Machine-learning estimates, not calculations

{"formula": "SiGe, ordered as zinc blende (the real alloy is random)", "case": "N on Ge's site next to interstitial N", "xc": "ML-predicted HSE06", "binding energy (positive if they attract) (between neutral defects) [eV]": 1.88}
{"formula": "monoclinic HfO2", "case": "nearest-neighbour pair of the As-on-Hf substitution and the Be_Hf substitutional defect", "xc": "estimated HSE06", "remark": "shallow levels aren't counted", "position of the -3/-5 level above the VBM [eV]": 5.22}
{"formula": "rhombohedral LaAlO3", "case": "Br interstitial [-1]", "xc": "ML-r2SCAN", "migration enthalpy [eV]": 1.26}
{"formula": "wurtzite AlN", "case": "complex of Na occupying one Al site and a single Si atom replacing Al at nearest-neighbour separation", "xc": "estimated HSE06", "remark": "shallow levels aren't counted", "transition level for 0/-1 relative to the VBM [eV]": 1.32}